Estimates, from a fitted model

For each compound: ML-estimated atomic volume [Å³ per atom]; ML-estimated coefficient of linear thermal expansion [10⁻⁶/K]
C6TeI2ClF15 | 17.0 31.1
Li2HClO | 12.5 26.5
NaAlInAs2HO9 | 11.6 9.8
HfSi2Fe | 14.1 10.0
PbNa2S2K6F6 [C2/c] | 21 30.4
Ca0.6Ba5.4In5N | 35 19.7
EuBi2O6 | 14.8 8.0
Ca0.94Sr0.06HCl | 17.3 23.3